Machine-learning estimates, not calculations

ML-estimated r2SCAN+rVV10 gives a film of Tc(0001) (P6_3/mmc) on Zr5Te4(110) (I4/m) a work of separation per unit area of 2.18 J/m².

ML-estimated r2SCAN+rVV10 gives a film of MgAg(111) (Pm-3m) on YSi2(11-20) (P6/mmm) a work of separation per unit area of 1.78 J/m².

ML-estimated r2SCAN+rVV10 gives a film of CaHI(001) (P4/nmm) on Sr3V2O8(0001) (R-3m) a work of separation per unit area of 0.25 J/m².

ML-estimated r2SCAN+rVV10 predicts that a film of Ta6S(001) (C2/c) on Au(110) (Fm-3m) has a work of separation per unit area of 4.48 J/m².

ML-estimated r2SCAN+rVV10 predicts that a film of AlAs(110) (F-43m) on CaCrO4(101) (I4_1/amd) has a work of separation per unit area of 1 J/m².

ML-estimated r2SCAN+rVV10 gives the ReB2(11−20)/Ru(0001) interface (remark: this method has passed no lab check, and failed one on pairs that react) an interface separation energy of 5.46 J/m².

ML-estimated r2SCAN+rVV10 gives Cmcm TiSi2(010) on Pnma BaBr2(001) (remark: this method failed a lab check: work of separation) a work of separation per unit area of 0.69 J/m².

ML-estimated r2SCAN+rVV10 predicts that Fm-3m SrO(100) on Pnma Sr2Si(001) has a work of separation per unit area of 0.61 J/m².

ML-estimated r2SCAN+rVV10 predicts that a film of LaZn(110) (Pm-3m) on Fe2O3(01-12) (R-3c) (remark: this method failed a lab check: work of separation) has a work of separation per unit area of 2.4 J/m².

ML-estimated r2SCAN+rVV10 predicts that the HfN(110)/Ba(110) interface (remark: this method has passed no lab check, and failed one on pairs that react) has an interface separation energy of 2.14 J/m².

ML-estimated r2SCAN+rVV10 predicts that a film of Hf5Si3(10-10) (P6_3/mcm) on Ca3WO6(010) (P2_1/c) (remark: this method failed a lab check: work of separation) has a work of separation per unit area of 2.88 J/m².

ML-estimated r2SCAN+rVV10 gives a film of HfZrO4(001) (P2_1) [ferroelectric hafnia (100)] on TeO3(01-12) (R-3c) a work of separation per unit area of 2.95 J/m².

ML-estimated r2SCAN+rVV10 predicts that In(101) on MgWO4(−111) (wolframite structure) (remark: this method failed a lab check: a work of adhesion's change between two substrates) has an interface separation energy of 0.38 J/m².

ML-estimated r2SCAN+rVV10 predicts that a film of Pt(110) (Fm-3m) on Ti9Se2(010) (Pbam) has a work of separation per unit area of 4.25 J/m².

ML-estimated r2SCAN+rVV10 gives a film of NbAs2(10-1) (C2/m) on Ti8C5(01-12) (R-3m) a work of separation per unit area of 2.44 J/m².

ML-estimated r2SCAN+rVV10 predicts that a film of BiOI(001) (P4/nmm) on CaCN2(01-12) (R-3m) has a work of separation per unit area of 0.25 J/m².

ML-estimated r2SCAN+rVV10 gives a film of ScAs(100) (Fm-3m) on NiSb(10-11) (P6_3/mmc) a work of separation per unit area of 1.65 J/m².

ML-estimated r2SCAN+rVV10 gives the LaPO4(010)/Ir(111) interface (remark: this method failed a lab check: a work of adhesion's change between two substrates) an interface separation energy of 0.72 J/m².

ML-estimated r2SCAN+rVV10 predicts that a film of TaN(100) (Fm-3m) on Mo3B2(201) (P4/mbm) has a work of separation per unit area of 3.36 J/m².

ML-estimated r2SCAN+rVV10 predicts that Pm-3m KMgF3(100) on P63/mmc BaAgP(10-10) has a work of separation per unit area of 0.36 J/m².

ML-estimated r2SCAN+rVV10 predicts that the OsO2(101)/Pt(001) interface (remark: this method has passed no lab check, and failed one on pairs that react) has an interface separation energy of 2.42 J/m².

ML-estimated r2SCAN+rVV10 gives a film of Ta2B(001) (I4/mcm) on Pd(100) (Fm-3m) a work of separation per unit area of 5.44 J/m².

ML-estimated r2SCAN+rVV10 predicts that a film of ScSe(100) (Fm-3m) on W(111) (Im-3m) has a work of separation per unit area of 2.63 J/m².

ML-estimated r2SCAN+rVV10 predicts that P63/mmc TiSe(10-10) on P2/c MgWO4(010) (remark: this method failed a lab check: work of separation) has a work of separation per unit area of 0.45 J/m².